Task: estimate the ML-r2SCAN+rVV10 result for two-layer InSiTe3 (remark: this method failed a lab check).
Answer: separation work 0.260 J/m²

Task: estimate the ML-r²SCAN result for a crystalline Nb3Pd gate on amorphous Al2O3 (remark: a learned potential made the glass).
Answer: unrelaxed W_ad 2.85 J/m²

Task: estimate the ML-r2SCAN+rVV10 result for the (010) surface of GdCuCd7Zn7Te8Se8 (Cm).
Answer: surface energy per unit area 0.47 J/m²

Q: What does ML-r²SCAN give for Co2Si on diamond(110)?
A: The interfacial energy γ is 4.17 J/m².